Surrogate-model predictions

Within surrogate HSE06, the nearest-neighbour configuration of substitutional Al on the Ga site and the W-on-Ga substitution in zinc-blende GaP (space group F-43m) is found to have a binding energy for all-neutral constituents of 0.04 eV.
Within ML-predicted HSE06, interstitial cobalt diffusion in HfO2 (space group P21/c) (monoclinic, charge +3) is found to have a long-range migration barrier of 3.74 eV.
Within surrogate HSE06, a complex of substitutional C on the Al sublattice and a Ni atom at an interstitial site in θ-Al2O3 (space group C2/m) (remark: shallow levels aren't counted) is found to have a thermodynamic charge transition level (+1/0) from the valence band of 4.47 eV.
Within ML-predicted HSE06, the B_Ga-C_O pair in β-Ga2O3 (space group C2/m) is found to have a complex binding energy, B_Ga(+1) + C_O(+4) → B_Ga–C_O(+5) of 1.55 eV.
Within surrogate HSE06, a complex of a chlorine atom occupying an oxygen site and indium in place of one zirconium atom in monoclinic ZrO2 (space group P21/c) is found to have a binding energy associated with Cl_O(+3) + In_Zr(+1) → Cl_O–In_Zr(+4) of 1.16 eV.
Within ML-estimated HSE06, a single Mg atom replacing Ga directly beside a single Ag atom replacing Ga in wurtzite GaN (space group P63mc) (remark: shallow levels aren't counted) is found to have a E(0/-1) − E_VBM of 0.58 eV.
Within ML-estimated HSE06, a complex of Te replacing a Si atom and the C vacancy in 4H-SiC is found to have a pair binding energy for a Fermi level at the conduction band's bottom of 3.96 eV.
Within ML-HSE06, one Cr atom in an interstitial position directly beside substitutional Ca on the B site in h-BN is found to have a pair binding energy (Ca_B(-1) + Cr_i(0) → Ca_B–Cr_i(-1)) of 1.27 eV.
Nb_Zn with a neighbouring V_Zn carrying total charge -1 in wurtzite ZnO was studied in ML-predicted HSE06, where its migration energy equals 1.57 eV.
Mg substituting for Ti and a single C atom replacing O on neighbouring sites in rutile (TiO2) was studied in estimated HSE06, where its binding energy associated with C_O(+4) + Mg_Ti(-2) → C_O–Mg_Ti(+2) equals 0.76 eV.
Within ML-predicted HSE06, a complex of an extra Cr atom between lattice sites and Sb at a site normally held by C at nearest-neighbour separation in diamond (remark: shallow levels aren't counted) is found to have a position of the +1/0 level above the VBM of 3.37 eV.
Within ML-predicted HSE06, zirconium replacing a silicon atom beside phosphorus on the hafnium site in zircon-type HfSiO4 is found to have a binding energy (positive if they attract) (Fermi level at mid-gap) of 0.83 eV.
Within ML-HSE06, the F_O-S_O pair in α-quartz SiO2 (space group P3221) is found to have a charge-conserving binding energy for F_O(+1) + S_O(+1) → F_O–S_O(+2) of -0.47 eV.
The Hf_Ga substitutional defect paired with the P-on-O substitution at nearest-neighbour distance in InGaZnO4 (space group P2/m) (an ordered alloy) was studied in ML-estimated HSE06, where its binding energy (positive if they attract) (Fermi level at mid-gap) equals -0.24 eV.
A nearest-neighbor pair of Se on the S site and Br in place of one S atom in 2H-MoS2 (space group P63/mmc) was studied in ML-HSE06, where its binding energy (positive if they attract) (Fermi level at mid-gap) equals -0.05 eV.
Within estimated HSE06, Y on the Hf sublattice and one O atom in an interstitial position side by side in HfZrO4 (space group Pc) (an ordered alloy) is found to have a binding energy (positive if they attract) (Y_Hf(0) + O_i(+2) → Y_Hf–O_i(+2)) of 0.67 eV.